Machine-learning estimates, not calculations

Formula; Method; Remark; Work of separation [J/m²]
Bi (0001)/NaTaO₃ (010) stack; ML-predicted r2SCAN+rVV10; this method failed a lab check: a work of adhesion's change between two substrates; 0.3
Sb₂Te (0001)/Ag (111) stack; ML-predicted r2SCAN+rVV10; -; 1
LaCu₂ (0001)/CuAl₂ (101) stack; ML-predicted r2SCAN+rVV10; -; 2.9
Pm-3m HfRu(111) on I-42m Cu2HgGeS4(001); ML-predicted r2SCAN+rVV10; this method failed a lab check: work of separation; 2.8
ScB₂ (101̄1)/Hf (0001) stack; ML-predicted r2SCAN+rVV10; -; 3.8
Nb₃Te (100)/TiGa₃ (001) stack; ML-predicted r2SCAN+rVV10; -; 3.3
CaAg (001)/TaTe₂ (201̄) stack; ML-predicted r2SCAN+rVV10; -; 1.3
Pnma Ca2GeO4(100) on I4/mmm Ba2HfS4(110); ML-predicted r2SCAN+rVV10; -; 0.6
Bi₂O₂Se (103)/PrOCl (001) stack; ML-predicted r2SCAN+rVV10; -; 0.5
LuS (100)/ilmenite-type CaSnO₃ (101̄4) stack; ML-predicted r2SCAN+rVV10; this method failed a lab check: work of separation; 2.3
CuAl₂ (110)/ScSi (111) stack; ML-predicted r2SCAN+rVV10; -; 2
P63mc GaN(10-10) on I4/mmm BaO2(001); ML-predicted r2SCAN+rVV10; -; 0.8
ThIr₅ (0001)/rhombohedral Al₂O₃ (0001) stack; ML-predicted r2SCAN+rVV10; this method failed a lab check: work of separation; 2.1
Cs₂S₃ (010)/Sr₃BiN (110) stack; ML-predicted r2SCAN+rVV10; -; 0.5
NiMnSb (111)/Ta (110) stack; ML-predicted r2SCAN+rVV10; -; 3.7
Al (111)/CuTe (001) stack; ML-predicted r2SCAN+rVV10; -; 0.4
Al (001)/N-terminated Ti₃AlN (001) stack; ML-predicted r2SCAN+rVV10; this method has passed no lab check, and failed one on pairs that react; 2.3
VIr₃ (111)/VN (100) stack; ML-predicted r2SCAN+rVV10; -; 2.7
Ce (001)/ZrN (001) stack; ML-predicted r2SCAN+rVV10; this method has passed no lab check, and failed one on pairs that react; 2.5
Ce(001) on RuB2(210) (ruthenium diboride structure); ML-predicted r2SCAN+rVV10; this method has passed no lab check, and failed one on pairs that react; 3.8
PtSn (101̄1)/V₂B₃ (010) stack; ML-predicted r2SCAN+rVV10; -; 3.9
MoGe₂ (001)/In (001) stack; ML-predicted r2SCAN+rVV10; -; 2.3
Fm-3m ScS(100) on Pnma Sr3GeO(010); ML-predicted r2SCAN+rVV10; this method failed a lab check: work of separation; 0.9
CuZn(110) on C-ended Ti3AlC(001) (antiperovskite structure); ML-predicted r2SCAN+rVV10; this method has passed no lab check, and failed one on pairs that react; 2.6
P-31m Ta2N(10-10) on R-3m Bi4Se3(0001); ML-predicted r2SCAN+rVV10; -; 2.3
Ti₃Al (0001)/AgAlS₂ (103) stack; ML-predicted r2SCAN+rVV10; this method failed a lab check: work of separation; 2.5
Ti₂AlC (0001)/LaPd₃ (111) stack; ML-predicted r2SCAN+rVV10; -; 3.8
P6/mmm YSi2(11-20) on P6/mmm SrPd5(10-10); ML-predicted r2SCAN+rVV10; -; 3.8
LaGa₂ (0001)/LiBr (110) stack; ML-predicted r2SCAN+rVV10; this method failed a lab check: work of separation; 0.8
TbHg (110)/InTaO₄ (010) stack; ML-predicted r2SCAN+rVV10; this method failed a lab check: work of separation; 2.4
Cs₂Se₃ (010)/Ge (100) stack; ML-predicted r2SCAN+rVV10; -; 0.7
Ag (111)/MoSi-terminated Mo₃Si (001) stack; ML-predicted r2SCAN+rVV10; this method has passed no lab check, and failed one on pairs that react; 2.5